Estimates for ideal, clean interfaces

Crystal & Functional & Remark & Separation work [J/m2] \\
\hline
Pm-3m YPt3(110) on Fm-3m Ni(111) & ML-estimated r2SCAN+rVV10 & - & 3.9 \\
Hf5Ge3(0001)/FeBO3(0001) stack & ML-estimated r2SCAN+rVV10 & this method failed a lab check: work of separation & 2.8 \\
Ni3P(100)/NbFeSb(110) stack & ML-estimated r2SCAN+rVV10 & this method failed a lab check: work of separation & 3.2 \\
Cu(111)/Cr3Si(100) stack & ML-estimated r2SCAN+rVV10 & - & 3.7 \\